Sr2Ag6Ga3 (R-3c)
functional: ML-r2SCAN
smallest intraband plasma frequency: 2.7 eV

MnPtLi4 (C2/m)
functional: ML-r2SCAN
smallest intraband plasma frequency: 2.6 eV

MgV5Pt6 (Immm)
functional: ML-r2SCAN
smallest intraband plasma frequency: 2.1 eV

LaZrNi2Ge2 (P-3m1)
functional: ML-r2SCAN
smallest intraband plasma frequency: 2.5 eV

Pt2HfSi (Pnma)
functional: ML-r2SCAN
smallest intraband plasma frequency: 2.0 eV

BaYRh2Ge4 (Immm)
functional: ML-r2SCAN
smallest intraband plasma frequency: 2.0 eV

Nd3Sn2Ge4Pt6 (P-1)
functional: ML-r2SCAN
smallest intraband plasma frequency: 3.0 eV

Ca4Rh3C5 (I4/mcm)
functional: ML-r2SCAN
smallest intraband plasma frequency: 0.9 eV